Estimated by a model fitted to DFT

Q: What does surrogate HSE06 give for the Lu_Hf-Ta_Hf complex in polar orthorhombic hafnium oxide (Pca21)?
A: The binding energy Eb (positive = bound) for Lu_Hf⁻ + Ta_Hf⁵⁻ → (Lu_Hf-Ta_Hf)⁶⁻ is -0.5 eV.

Q: What does surrogate HSE06 give for the Cl_i-Cr_i complex in silicon-I (remark: shallow levels aren't counted)?
A: The (2+/+) defect level above the top of the valence band is 0.28 eV.

Q: What does surrogate HSE06 give for the La_Al-W_Al complex in corundum (alumina)?
A: The binding energy Eb (positive = bound) for La_Al⁰ + W_Al³⁻ → (La_Al-W_Al)³⁻ is 0.79 eV.

Task: estimate the ML-estimated HSE06 result for Y on Ga's site next to interstitial Fe in wurtzite GaN (P63mc) (remark: shallow levels aren't counted).
Answer: (3+/2+) defect level above the top of the valence band 0.16 eV

Q: What does surrogate r²SCAN give for migration of the Fe interstitial in 3C-silicon carbide (1+ charge state)?
A: The migration barrier is 2.43 eV.

Task: estimate the ML-HSE06 result for the Ta_Hf-Ti_Hf complex in monoclinic HZO (Pc) (chemically ordered alloy) (remark: shallow levels aren't counted).
Answer: (2−/4−) defect level above the top of the valence band 5.28 eV

Task: estimate the estimated HSE06 result for the Li_Ga-K_i complex in monoclinic gallium oxide.
Answer: binding energy Eb (positive = bound) for Fermi energy at mid-gap 1.6 eV

Task: estimate the ML-estimated r²SCAN result for migration of the Mn interstitial in β-silicon nitride (1+ charge state).
Answer: migration barrier 0.17 eV

Q: What does surrogate r²SCAN give for migration of the Fe interstitial in zircon-type hafnium silicate (2+ charge state)?
A: The migration barrier is 0.55 eV.

Task: estimate the ML-estimated r²SCAN result for As migration by the vacancy mechanism in CoSi2 (Fm-3m) (fluorite-type, on Si's site, paired with a vacancy of Si).
Answer: migration barrier 1.98 eV

Task: estimate the ML-estimated HSE06 result for the N_O-Ni_Cu complex in cuprite cuprous oxide.
Answer: binding energy Eb (positive = bound) for N_O⁻ + Ni_Cu⁰ → (N_O-Ni_Cu)⁻ 0.19 eV

Q: What does estimated HSE06 give for S on O's site next to Ti on In's site in bixbyite In2O3 (Ia-3)?
A: The binding energy Eb (positive = bound) for S_O⁴⁺ + Ti_In⁺ → (S_O-Ti_In)⁵⁺ is -0.59 eV.

Task: estimate the ML-HSE06 result for the Al_Si-N_O complex in α-quartz silica (P3221).
Answer: binding energy Eb (positive = bound) for Fermi energy at the valence band edge 3.19 eV

Q: What does estimated HSE06 give for the Hf_Sn-K_Sn complex in tetragonal tin monoxide?
A: The binding energy Eb (positive = bound) for Hf_Sn⁰ + K_Sn⁻ → (Hf_Sn-K_Sn)⁻ is 0.01 eV.

Task: estimate the surrogate HSE06 result for the Nb_La-S_O complex in hexagonal lanthanum oxide (remark: shallow levels aren't counted).
Answer: (+/0) defect level above the top of the valence band 3.77 eV

Task: estimate the ML-estimated HSE06 result for the N_i-Ni_i complex in rutile germanium dioxide (remark: shallow levels aren't counted).
Answer: (2+/+) defect level above the top of the valence band 1.22 eV

Q: What does estimated HSE06 give for the H_i-Mn_i complex in cubic boron nitride (F-43m)?
A: The binding energy Eb (positive = bound) for H_i⁺ + Mn_i⁺ → (H_i-Mn_i)²⁺ is 0.87 eV.

Task: estimate the estimated HSE06 result for the Al_Ti-B_Ti complex in tetragonal strontium titanate (I4/mcm) (remark: shallow levels aren't counted).
Answer: (+/0) defect level above the top of the valence band 0.53 eV

Task: estimate the ML-predicted r²SCAN result for migration of the Ge interstitial in bulk 2H-tungsten diselenide (2+ charge state).
Answer: migration barrier 1.43 eV

Q: What does surrogate HSE06 give for the As_O-N_O complex in m-zirconia?
A: The binding energy Eb (positive = bound) for As_O³⁺ + N_O⁻ → (As_O-N_O)²⁺ is 2.45 eV.

Task: estimate the estimated r²SCAN result for Fe migration by the interstitial mechanism in SnO2 (P42/mnm) (rutile, charge +4).
Answer: migration barrier 1.21 eV

Q: What does surrogate HSE06 give for the Na_Zn-Y_Zn complex in B4 zinc oxide?
A: The binding energy Eb (positive = bound) for Fermi energy at mid-gap is 0.5 eV.